Calculated results with some random noise added

{"compound": "w-aluminium nitride", "system": "pair made of a germanium atom occupying an aluminum lattice site and a magnesium atom occupying an aluminum lattice site", "method": "approximate HSE06", "(0/2-) CTL above the VBM [eV]": 5.22}
{"compound": "rutile germanium oxide", "system": "pair made of a germanium monovacancy and an oxygen monovacancy", "method": "approximate HSE06", "remark": "v_Ge–v_O(+2) can rearrange into a lower defect; the host may rearrange around v_Ge–v_O(+2); a lower state of v_Ge–v_O(+2) may be missing; the host may rearrange around v_Ge–v_O(+1); v_Ge–v_O can rearrange into a lower defect", "(2+/+) CTL above the VBM [eV]": 0.25}
{"compound": "monoclinic HfO2", "space_group": "P21/c", "system": "Al on Hf's site next to F on O's site", "method": "approximate HSE06", "remark": "the host may rearrange around Al_Hf–F_O(+2)", "(2+/+) CTL above the VBM [eV]": 0.85}
{"compound": "alpha-gallium(III) nitride", "system": "pair made of a carbon atom occupying a gallium lattice site and a lithium atom occupying a gallium lattice site", "method": "approximate HSE06", "remark": "the host may rearrange around C_Ga–Li_Ga(+2)", "(2+/+) CTL above the VBM [eV]": -0.15}
{"compound": "gallium(III) antimonide-I", "system": "pair made of a gallium antisite on the antimony site and a gallium antisite on the antimony site", "method": "approximate HSE06", "remark": "at or just beyond a band edge in HSE06", "(3-/4-) CTL above the VBM [eV]": 0.99}
{"compound": "2H-MoS2", "space_group": "P63/mmc", "system": "F on S's site next to Ta on Mo's site", "method": "approximate HSE06", "(0/-) CTL above the VBM [eV]": 0.52}
{"compound": "diamond cubic elemental silicon", "system": "pair made of substitutional platinum and substitutional tin", "method": "approximate HSE06", "(0/-) CTL above the VBM [eV]": 0.92}
{"compound": "hexagonal La2O3", "space_group": "P-3m1", "system": "N on O's site next to a vacancy of O", "method": "approximate HSE06", "remark": "a level of N_O–v_O may be missing", "(4+/2+) CTL above the VBM [eV]": 1.4}
{"compound": "4H-carborundum", "space_group": "P63mc", "system": "pair made of a chlorine atom occupying a carbon lattice site and a vanadium atom occupying a silicon lattice site", "method": "approximate HSE06", "(+/0) CTL above the VBM [eV]": 2.7}
{"compound": "m-zirconium oxide", "system": "pair made of a chlorine atom occupying an oxygen lattice site and the oxygen self-interstitial", "method": "approximate HSE06", "(+/-) CTL above the VBM [eV]": 1.76}
{"compound": "alpha-Al2O3", "space_group": "R-3c", "system": "F on O's site next to Hf on Al's site", "method": "approximate HSE06", "(2+/+) CTL above the VBM [eV]": 5.41}
{"compound": "beta-Ga2O3", "space_group": "C2/m", "system": "Cl on O's site next to Zr on Ga's site", "method": "approximate HSE06", "remark": "the host may rearrange around Cl_O–Zr_Ga(0); at or just beyond a band edge in HSE06", "(2+/0) CTL above the VBM [eV]": 4.5}